trigonal Cd2 Ge1 K2 O7 Si1 in P3̄1m, (101̄0) slab
functional: ML-r2SCAN+rVV10
surface energy σ: 0.81 J/m2

interface of YLuO₃ with KTaₓNb₁₋ₓO₃ (x = 0.25) on YLuO₃(001)
functional: an ML model of a dielectric-dependent hybrid+SOC
remark: this method failed a lab check
barrier height for electrons going from YLuO₃ to KTa₀.₂₅Nb₀.₇₅O₃: -3.58 eV

a-Zr₁₇Ge₁₆.₃O₆₆.₇
functional: ML-r2SCAN+rVV10
remark: a learned potential made the glass
modulus of elasticity in tension: 98 GPa

bilayer Bi2AgTe4
functional: ML-r2SCAN+rVV10
remark: this method failed a lab check
work of adhesion: 0.386 J/m2

orthorhombic Al₃Pd₅ intermetallic in Cmmm
functional: ML-r2SCAN
formation energy: -0.78 eV/atom

monoclinic Cl1 H1 O1 Sn1 in C2/m, (100) slab
functional: ML-r2SCAN+rVV10
ionization energy: 5.90 eV

GaAu in contact with amorphous ZrO₂
functional: ML-r2SCAN
remark: a learned potential made the glass
rigid work of separation: 1.00 J/m2

interface of NaₓAg₁₋ₓTaO₃ (x = 0.5) with LaAlₓSc₁₋ₓO₃ (x = 0.5) on SrZrO₃(001)
functional: an ML model of a dielectric-dependent hybrid+SOC
remark: this method failed a lab check
barrier height for electrons going from Na₀.₅Ag₀.₅TaO₃ to LaAl₀.₅Sc₀.₅O₃: 2.22 eV

orthorhombic Ge2 N2 O1 in Cmc2₁, N monovacancy
functional: ML-HSE06
remark: further charges may be stable
(1-/0) defect level above the top of the valence band: 2.90 eV

hexagonal BaPt₃Zn₂ intermetallic in P6/mmm, (202̄1) slab
functional: ML-RPBE
oxygen adsorption energy calculated with the RPBE functional: 0.23 eV

TiAl (101)/B-terminated VB₂ (0001) interface
functional: ML-r2SCAN+rVV10
remark: this method failed a lab check
interfacial work of separation: 4.79 J/m2

monoclinic Ge1 Sb2 Se7 in P2₁/c, substitutional P impurity at the Se site
functional: ML-HSE06
remark: further charges may be stable
(1-/0) defect level above the top of the valence band: 0.71 eV

tetragonal Ag8 Ca1 Ga8 S32 Zn15 in I4̄
functional: ML-r2SCAN+rVV10
remark: without LO-TO splitting
highest phonon wavenumber at q = 0 (without LO–TO splitting): 371 cm^-1

trigonal yttrium uranium molybdenum oxide (YUMoO₆) in P3̄1c
functional: ML-r2SCAN+U
mh*: 5.5 m_0

tetragonal HfMnAu₄ intermetallic in P4/mmm, (112) slab
functional: ML-r2SCAN
CO adsorption energy using the regularized-restored SCAN (r²SCAN) functional: -1.20 eV

orthorhombic B6 Bi8 F12 N3 Th4 in Pmm2, (132) slab
functional: ML-r2SCAN
work function Φ: 3.68 eV